{"compound": "RhGaO3 (0001) surface", "space_group": "R-3c", "method": "ML-r²SCAN+U", "ionisation energy [eV]": 5.72}
{"compound": "K4NaScPbF10", "space_group": "C2/c", "method": "ML-HSE", "estimated band gap [eV]": 6.63}
{"compound": "C30H34O2 (1-21) surface", "space_group": "P-1", "system": "from the bulk band edges", "method": "ML-HSE", "ionisation energy [eV]": 5.69}
{"compound": "TiN(001) on Cu2O(111) (cuprite structure)", "method": "ML-r²SCAN+rVV10 with HSE06 band edges", "Ec − EF at the interface [eV]": 0.61}
{"compound": "Nb5B6", "space_group": "Cmmm", "system": "neutral vacant B site, boron chemical potential at its upper limit", "method": "ML-r²SCAN", "formation enthalpy [eV]": 1.58}
{"compound": "amorphous 58.7B₂O₃–28.6TiO₂–12.7SiO₂ (mol%)", "method": "ML-r²SCAN", "remark": "a learned potential made the glass", "static dielectric constant": 5.26}
{"compound": "SiV2Ru", "space_group": "Immm", "system": "interchange of one Si atom and one V atom, charge: 0", "method": "ML-r²SCAN", "site-exchange energy for two neighboring atoms [eV]": 1.82}
{"compound": "non-crystalline aluminum phosphorus zirconium oxynitride (P/(Al+P+Zr) = 0.19, Zr/(Al+P+Zr) = 0.09, N/(N+O) = 0.55)", "method": "ML-r²SCAN+rVV10", "remark": "a learned potential made the glass", "tensile modulus [GPa]": 186}
{"compound": "Bi3AlSe6", "space_group": "Cmc21", "system": "neutral Bi vacancy, Bi-rich", "method": "ML-r²SCAN", "formation enthalpy [eV]": 2.42}
{"compound": "Hg0.625Zn0.375S0.8125Te0.1875/ZnCdS (Zn fraction 0.0625) heterojunction, pseudomorphic on Ge0.875Sn0.125(001)", "method": "ML-HSE06 + SOC", "remark": "this method failed a lab check", "conduction band offset ΔEc (positive if lower in the first layer) [eV]": 0.53}
{"compound": "TaMoN(001) (P4/nmm)/Sr3Sn2O7(001) (Cmcm) stack", "method": "ML-r²SCAN+rVV10 with HSE06 band edges", "remark": "this method failed a lab check", "Ec − EF at the interface [eV]": 0.21}
{"compound": "MnCo3", "space_group": "Pm-3m", "system": "interchange of one Mn atom and one Co atom, charge: 0", "method": "ML-r²SCAN", "site-exchange energy for two neighboring atoms [eV]": 0.46}
{"compound": "CsBa2WO5", "space_group": "Immm", "method": "ML-HSE", "estimated band gap [eV]": 0.95}
{"compound": "Cs2Zr(IO3)6", "space_group": "R-3", "method": "ML-r²SCAN", "total (electronic + ionic) dielectric constant": 13.2}
{"compound": "non-crystalline Ca0.38Si0.32B0.3O1.47", "method": "ML-r²SCAN", "remark": "a learned potential made the glass", "static dielectric constant": 7.5}
{"compound": "YAsO4", "space_group": "I4_1/amd", "system": "As interstitial", "method": "ML-HSE", "remark": "further charges may be stable", "charge-state transition level (1-/0) referenced to the VBM [eV]": 4.44}